Learned estimates of DFT results for real and hypothetical materials (not first-principles results):

Within ML-DFT-r2SCAN, cubic Pd17 Sr7 (P4̄3m) is found to have a bulk modulus of 89 GPa.

tetragonal Ag3 Ca1 Ge1 (P4mm) was studied in ML-r2SCAN+rVV10, where its bulk modulus equals 74 GPa.